| crystal | symmetry | case | method | E_vac − E_VBM [eV] |
|---|---|---|---|---|
| Np2MgRb2Se6 | C2/m | (31-1) facet, from the bulk band edges | ML-r²SCAN+rVV10 | 4.77 |
| Al2Ba3S6 | C2/c | (110) facet, from the bulk band edges | ML-hybrid DFT (HSE06) | 5.15 |
| ZnLu2BaO5 | I4/mcm | (101) facet, from the bulk band edges | ML-hybrid DFT (HSE06) | 5.83 |
| SnCa2PO6 | P21/c | (100) facet, from the bulk band edges | ML-r²SCAN+U | 4.82 |